Surrogate-model predictions

| Formula | Method | Remark | Work of separation [J/m²] |
|---|---|---|---|
| cubic PbTiO3(110) with a spinel Co3O4(110) overlayer | surrogate r2SCAN+rVV10 | - | 2.5 |
| I4/mcm W5Si3(100) on I4/m Nb4N5(001) | surrogate r2SCAN+rVV10 | - | 2.31 |
| Pm-3m HoTl(110) on Pm-3m PdCu3(110) | surrogate r2SCAN+rVV10 | - | 3.35 |
| cubic LaZn(110) with a rhombohedral PdCoO2(01-12) overlayer | surrogate r2SCAN+rVV10 | - | 2.95 |
| cubic AlP(100) with a cubic LaRu2(100) overlayer | surrogate r2SCAN+rVV10 | this method failed a lab check: work of separation | 3.61 |
| cubic Ag2O(100) with a tetragonal TaP(001) overlayer | surrogate r2SCAN+rVV10 | this method failed a lab check: work of separation | 4.84 |
| P63/mmc Ta2GaC(0001) on Pa-3 PdAs2(111) | surrogate r2SCAN+rVV10 | - | 3.91 |
| hexagonal AuSn(10-11) with a fcc Cu(100) overlayer | surrogate r2SCAN+rVV10 | - | 2.32 |
| hexagonal LiPd(10-10) with a rock-salt TbTe(100) overlayer | surrogate r2SCAN+rVV10 | - | 1.9 |
| orthorhombic CaCl2(100) with a tetragonal ZrAl3(001) overlayer | surrogate r2SCAN+rVV10 | this method failed a lab check: work of separation | 0.47 |
| P63/mmc Ti3SiC2(0001) on P-31m SrSb2O6(11-20) | surrogate r2SCAN+rVV10 | this method failed a lab check: work of separation | 5.1 |
| FeB-type ZrGe(110) with a cementite-type Cr3C(011) overlayer | surrogate r2SCAN+rVV10 | - | 3.89 |